Surrogate-model predictions

With ML-predicted r2SCAN+rVV10, we obtain for NdMg₂(111) on top of SrMg₂Sb₂(0001) (remark: this method failed a lab check: work of separation) a work of separation of 1.2 J/m².
Calculations on CuInTe₂(110) on top of BaNiO₃(101̄0) with ML-predicted r2SCAN+rVV10 yield a work of separation of 0.4 J/m².
Calculations on Hf₅Al₃N(101̄0) on top of HfTe₃(001) with ML-predicted r2SCAN+rVV10 yield a work of separation of 1.8 J/m².
Calculations on InSe(0001) [P6₃/mmc] on top of CaO₂H₂(0001) with ML-predicted r2SCAN+rVV10 yield a work of separation of 0.2 J/m².
Calculations on I-43m Pd16S7(110) on Fm-3m Au(111) with ML-predicted r2SCAN+rVV10 yield a work of separation of 2.3 J/m².
Calculations on Nb₂C(011) on top of CsPbCl₃(100) with ML-predicted r2SCAN+rVV10 (remark: this method failed a lab check: work of separation) yield a work of separation of 1.5 J/m².
Calculations on La₃TaO₇(110) on top of AlAs(111)B with ML-predicted r2SCAN+rVV10 yield a work of separation of 2.2 J/m².
Calculations on BaCu₂O₂(100) on top of BaF₂(111) with ML-predicted r2SCAN+rVV10 yield a work of separation of 0.6 J/m².
With ML-predicted r2SCAN+rVV10, we obtain for Pt(111)/X2 oxyorthosilicate-structured Y₂SiO₅(1̄11) (remark: this method failed a lab check: a work of adhesion's change between two substrates) a work of separation of 1.2 J/m².
Calculations on CuSe₂(010) on top of Cu₆Sn₅(100) with ML-predicted r2SCAN+rVV10 yield a work of separation of 0.9 J/m².
Calculations on P-3m1 CaI2(0001) on P-3m1 Mg3Nb6O11(0001) with ML-predicted r2SCAN+rVV10 yield a work of separation of 0.4 J/m².
Calculations on SnS(100) on top of Bi₂O₂Se(103) with ML-predicted r2SCAN+rVV10 yield a work of separation of 0.5 J/m².
With ML-predicted r2SCAN+rVV10, we obtain for ThN(100) on top of Ta₂Te₃(201̄) a work of separation of 1.3 J/m².
Calculations on Cs₂PtCl₆(100) on top of trigonal SiO₂(011̄1) with ML-predicted r2SCAN+rVV10 yield a work of separation of 0.2 J/m².
Calculations on Tl(101̄1) on top of CuAu(101) with ML-predicted r2SCAN+rVV10 yield a work of separation of 1.6 J/m².
Calculations on La₂O₂S(0001) on top of TmN(100) with ML-predicted r2SCAN+rVV10 yield a work of separation of 0.9 J/m².
With ML-predicted r2SCAN+rVV10, we obtain for P213 CoSi(110) on Pnma Ni3B(011) a work of separation of 4.1 J/m².
With ML-predicted r2SCAN+rVV10, we obtain for P-421c Pd4S(001) on R-3m NaLuS2(0001) (remark: this method failed a lab check: work of separation) a work of separation of 1 J/m².
Calculations on Cc Cu2GeS3(010) on P21/m HfS3(001) with ML-predicted r2SCAN+rVV10 yield a work of separation of 0.3 J/m².
Calculations on LaNi₂(110) on top of ZnTe(110) with ML-predicted r2SCAN+rVV10 (remark: this method failed a lab check: work of separation) yield a work of separation of 1.8 J/m².
Calculations on Zr₅Al₃C(0001) on top of rhombohedral MoS₂(0001) with ML-predicted r2SCAN+rVV10 (remark: this method failed a lab check: work of separation) yield a work of separation of 1.4 J/m².
With ML-predicted r2SCAN+rVV10, we obtain for Pr₂O₂Te(103) on top of AlSb(110) a work of separation of 0.8 J/m².
Calculations on Be(0001) on top of SrMg₂N₂(0001) with ML-predicted r2SCAN+rVV10 (remark: this method failed a lab check: work of separation) yield a work of separation of 1.2 J/m².
Calculations on RuAl(110)/TiO2-terminated cubic perovskite-structured BaTiO₃(001) with ML-predicted r2SCAN+rVV10 (remark: this method failed a lab check: a work of adhesion's change between two substrates) yield a work of separation of 2 J/m².
With ML-predicted r2SCAN+rVV10, we obtain for HfMo₂(100) on top of Nb(100) a work of separation of 4.9 J/m².
With ML-predicted r2SCAN+rVV10, we obtain for Ti₃AlC₂(0001) on top of Ta(111) a work of separation of 3.9 J/m².
With ML-predicted r2SCAN+rVV10, we obtain for Co₂FeAl(110) on top of TaRu(111) a work of separation of 4.4 J/m².
With ML-predicted r2SCAN+rVV10, we obtain for LaZn(100) on top of Mg(101̄1) a work of separation of 1.8 J/m².
With ML-predicted r2SCAN+rVV10, we obtain for Pm-3m CsPbBr3(110) on Amm2 KNbO3(100) a work of separation of 0.4 J/m².
With ML-predicted r2SCAN+rVV10, we obtain for RuAl(110) on Ga2O3(0001) (corundum structure) (remark: this method failed a lab check: a work of adhesion's change between two substrates) a work of separation of 1.6 J/m².
With ML-predicted r2SCAN+rVV10, we obtain for TbTe(100) on top of hexagonal MoTe₂(0001) (remark: this method failed a lab check: work of separation) a work of separation of 0.6 J/m².
Calculations on TaB(010) on top of Ag₃Sn(001) with ML-predicted r2SCAN+rVV10 yield a work of separation of 3.4 J/m².